Calculated results with some random noise added

compound, space group, system, functional, remark, result
rutile TiO2, -, +3 state of Au atom at an interstitial site, approximate HSE06, The test that the top is a first-order saddle didn't settle, kinetic barrier to long-range diffusion (along [0 0 1]) 1.23 eV
wurtzite GaN, -, Y_Ga + V_Ga complex [-3], approximate HSE06, -, migration energy (within the (0 0 1) plane) 2.75 eV
monoclinic ZrO2, -, "Hf_int, q = +4", approximate HSE06, -, migration enthalpy (along [1 0 0]) 2.12 eV
CdTe, F-43m, "In interstitial carrying total charge +1, zinc-blende", approximate r2SCAN, -, diffusion barrier (in all three dimensions) 1.2 eV
zinc-blende GaP, -, "As substituting P and migrating via a P vacancy, q = -1", approximate r2SCAN, -, hopping barrier for long-range diffusion (in all three dimensions) 2.32 eV